Machine-learning estimates, not calculations

| Compound | Space group | Case | Functional | Remark | Result |
|---|---|---|---|---|---|
| diamond (C) | - | substitutional germanium impurity next to a substitutional fluorine impurity (Ge_C–F_C) | ML-hybrid DFT (HSE06) | shallow levels aren't counted | charge-state transition level (+2/+1) referenced to the VBM 0.91 eV |
| sinoite (Si2N2O) | - | interstitial sodium next to sulfur substituting for oxygen (Na_i–S_O) | surrogate hybrid DFT (HSE06) | shallow levels aren't counted | charge-state transition level (+2/+1) referenced to the VBM 0.07 eV |
| zincblende GaAs | F-43m | yttrium substituting for gallium next to antimony substituting for gallium (Y_Ga–Sb_Ga) | ML-estimated hybrid DFT (HSE06) | shallow levels aren't counted | charge-state transition level (+2/+1) referenced to the VBM 1.35 eV |
| zincblende CdTe | F-43m | interstitial chlorine next to strontium substituting for cadmium (Cl_i–Sr_Cd) | estimated hybrid DFT (HSE06) | shallow levels aren't counted | charge-state transition level (+1/-1) referenced to the VBM 0.58 eV |
| monoclinic HfO2 | - | yttrium substituting for hafnium next to nickel substituting for hafnium (Y_Hf–Ni_Hf) | surrogate hybrid DFT (HSE06) | shallow levels aren't counted | charge-state transition level (-2/-3) referenced to the VBM 1.97 eV |
| 2H-MoS2 | P6_3/mmc | interstitial manganese next to niobium substituting for molybdenum (Mn_i–Nb_Mo) | ML-predicted hybrid DFT (HSE06) | shallow levels aren't counted | charge-state transition level (+1/0) referenced to the VBM 1.25 eV |
| ceria (CeO2) | Fm-3m | magnesium substituting for cerium next to gallium substituting for cerium (Mg_Ce–Ga_Ce) | ML-hybrid DFT (HSE06) | shallow levels aren't counted | charge-state transition level (+1/0) referenced to the VBM 0.72 eV |
| alpha-CaF2 | - | iodine substituting for fluorine next to bromine substituting for fluorine (I_F–Br_F) | estimated hybrid DFT (HSE06) | shallow levels aren't counted | charge-state transition level (+2/+1) referenced to the VBM 2.52 eV |
| wurtzite AlN | P6_3mc | interstitial manganese next to interstitial hydrogen (Mn_i–H_i) | estimated hybrid DFT (HSE06) | shallow levels aren't counted | charge-state transition level (+1/0) referenced to the VBM 3.06 eV |
| alpha-Al2O3 | R-3c | interstitial potassium next to lanthanum substituting for aluminum (K_i–La_Al) | estimated hybrid DFT (HSE06) | shallow levels aren't counted | charge-state transition level (+3/+2) referenced to the VBM 0.08 eV |
| monoclinic ZrO2 | P21/c | Ga on O's site next to interstitial N | ML-hybrid DFT (HSE06) | shallow levels aren't counted | charge-state transition level (+4/+2) referenced to the VBM 2.14 eV |
| α-GaN | - | gallium antisite on the nitrogen site next to beryllium substituting for gallium (Ga_N–Be_Ga) | surrogate hybrid DFT (HSE06) | shallow levels aren't counted | charge-state transition level (-1/-2) referenced to the VBM 3.18 eV |
| rhombohedral LaAlO3 | - | indium substituting for aluminum next to an aluminum antisite on the lanthanum site (In_Al–Al_La) | ML-predicted hybrid DFT (HSE06) | shallow levels aren't counted | charge-state transition level (+1/0) referenced to the VBM 0.46 eV |
| wurtzite BeO | - | oxygen vacancy defect next to silicon substituting for oxygen (v_O–Si_O) | ML-predicted hybrid DFT (HSE06) | shallow levels aren't counted | charge-state transition level (-2/-4) referenced to the VBM 8.95 eV |
| 4H-SiC | - | titanium substituting for silicon next to silver substituting for carbon (Ti_Si–Ag_C) | ML-predicted hybrid DFT (HSE06) | shallow levels aren't counted | charge-state transition level (0/-1) referenced to the VBM 1.35 eV |
| hexagonal GeO2 | - | interstitial sodium next to sulfur substituting for oxygen (Na_i–S_O) | estimated hybrid DFT (HSE06) | shallow levels aren't counted | charge-state transition level (+2/0) referenced to the VBM 3.05 eV |